Estimated by a model fitted to DFT

ML-estimated HSE06 run on monoclinic HfO2, N at a site normally held by O directly beside Cu occupying one Hf site (remark: shallow levels aren't counted) finished: depth of the +4/+3 level below the CBM = 4.78 eV
ML-HSE06 run on beta-Ga2O3, P at a site normally held by O next to the Ge-on-Ga substitution (remark: shallow levels aren't counted) finished: +4/+2 thermodynamic level below the CBM = 2.8 eV
ML-HSE06 run on fluorite CaF2, C_F-Mo_Ca complex (remark: shallow levels aren't counted) finished: E_C − ε(+7/+5) = 6.6 eV
estimated HSE06 run on diamond cubic Si, Nb on Si's site next to Sb on Si's site (remark: shallow levels aren't counted) finished: distance of the +1/0 level below the conduction band = 0.2 eV
ML-estimated HSE06 run on monoclinic ZrO2, Ge on the Zr site paired with an extra, interstitial Ni atom (remark: shallow levels aren't counted) finished: transition level below conduction band (+1/0) = 2.22 eV
ML-estimated HSE06 run on wurtzite BeO (P63mc), nearest-neighbor pair of substitutional nitrogen on the oxygen sublattice and a N_O substitution (remark: shallow levels aren't counted) finished: transition level below conduction band (+3/+2) = 9.2 eV
surrogate HSE06 run on 4H-SiC (P63mc), nearest-neighbor pair of tin in place of one silicon atom and substitutional gallium on the silicon sublattice (remark: shallow levels aren't counted) finished: transition level below conduction band (0/-1) = 2.85 eV
estimated HSE06 run on zinc-blende CdTe, titanium replacing a cadmium atom paired with a F_i interstitial (remark: shallow levels aren't counted) finished: E_C − ε(0/-1) = 0.35 eV
ML-predicted HSE06 run on cubic GaAs, 1NN complex of the Fe-on-Ga substitution with Al substituting for Ga (remark: shallow levels aren't counted) finished: E_C − ε(0/-1) = 0.85 eV
ML-HSE06 run on h-BN, Na substituting for B beside a C_N substitution (remark: shallow levels aren't counted) finished: +2/+1 thermodynamic level below the CBM = 4.56 eV
ML-predicted HSE06 run on wurtzite AlN, C occupying one N site in the first coordination shell of the In-on-Al substitution (remark: shallow levels aren't counted) finished: 0/-1 thermodynamic level below the CBM = 3.72 eV
surrogate HSE06 run on diamond-cubic Ge, Te substituting for Ge next to an extra, interstitial Cl atom (remark: shallow levels aren't counted) finished: energy of the +3/+2 transition below the conduction band bottom = 0.68 eV
ML-HSE06 run on cubic AlAs, complex of tungsten in place of one aluminum atom and an O_i interstitial (remark: shallow levels aren't counted) finished: CBM-referenced depth of ε(0/-1) = 0.2 eV
estimated HSE06 run on zinc-blende SiGe (F-43m), nearest-neighbour configuration of one S atom in place of a host Ge atom and B on the Ge sublattice, an ordered alloy (remark: shallow levels aren't counted) finished: energy of the 0/-1 transition below the conduction band bottom = 0.12 eV